{"compound": "monoclinic Y2Ge4CN6", "space_group": "P2_1/c", "system": "(111) surface plane, from the bulk band edges", "method": "ML-DFT (r2SCAN)", "valence band maximum below the vacuum level [eV]": 5.38}
{"compound": "monoclinic Cu2LaFeO6", "space_group": "P2_1/c", "system": "(010) surface plane, from the bulk band edges", "method": "ML-hybrid DFT (HSE06)", "valence band maximum below the vacuum level [eV]": 6.82}
{"compound": "rhombohedral Ca7Mn(BO3)6", "space_group": "R-3", "system": "(11-20) surface plane, from the bulk band edges", "method": "ML-hybrid DFT (HSE06)", "valence band maximum below the vacuum level [eV]": 5.60}
{"compound": "triclinic Y2TiVGaN6", "space_group": "P-1", "system": "(01-1) surface plane, from the bulk band edges", "method": "ML-DFT (r2SCAN)", "valence band maximum below the vacuum level [eV]": 4.69}
{"compound": "AgFeO2", "space_group": "Pna21", "system": "(100) surface, from the bulk band edges", "method": "ML-hybrid DFT (HSE06)", "valence band maximum below the vacuum level [eV]": 6.72}
{"compound": "MgZnAs2", "space_group": "Pca21", "system": "(100) surface, from the bulk band edges", "method": "ML-r2SCAN+rVV10", "valence band maximum below the vacuum level [eV]": 4.87}
{"compound": "orthorhombic BaCu2SnS4", "space_group": "Ama2", "system": "(211) surface plane, from the bulk band edges", "method": "ML-hybrid DFT (HSE06)", "valence band maximum below the vacuum level [eV]": 5.34}
{"compound": "triclinic Mg11Bi4Se2S15", "space_group": "P-1", "system": "(010) surface plane, from the bulk band edges", "method": "ML-hybrid DFT (HSE06)", "valence band maximum below the vacuum level [eV]": 5.38}